Surrogate-model predictions

Calculations on one Te atom in place of a host O atom adjacent to a single Li interstitial in monoclinic HfO2 (P21/c) with ML-HSE06 yield a binding energy (positive if they attract) (Te_O(+6) + Li_i(+1) → Te_O–Li_i(+7)) of -0.93 eV. With ML-estimated HSE06, we obtain for Cl on O's site next to interstitial N in monoclinic ZrO2 (P21/c) a binding energy of the neutral pair of 2.76 eV. Calculations on a pair made of vanadium at an interstitial site and a substitutional Ag impurity at the Si site in α-quartz silica with surrogate hybrid DFT (HSE06) yield a binding energy ((Ag(Si)-vanadium(i))^• from Ag(Si)′ + vanadium(i)^••, energy cost of separating the pair) of 4.06 eV. With ML-estimated HSE06, we obtain for Si at a B site beside C at a B site in h-BN a fixed-charge binding energy (q = +1) of 0.36 eV. With estimated HSE06, we obtain for a complex of a Li_Be substitution and a Sr_Be substitution in wurtzite BeO a Fermi-level-dependent binding energy at the valence band's top of 0.72 eV. With ML-HSE06, we obtain for In on Ga's site next to W on Ga's site in wurtzite GaN a binding energy (positive if they attract) (between neutral defects) of 0.05 eV. Calculations on Be at a Ga site next to a Cl atom at an interstitial site in zinc-blende GaP with ML-predicted HSE06 yield an energy released by the reaction Be_Ga(-1) + Cl_i(0) → Be_Ga–Cl_i(-1) of 0.55 eV. Calculations on a complex of a copper atom at an interstitial site and a Cu_i interstitial in diamond-cubic Ge (Fd-3m) with surrogate HSE06 yield a binding energy at E_F = the conduction band's bottom of 0.05 eV.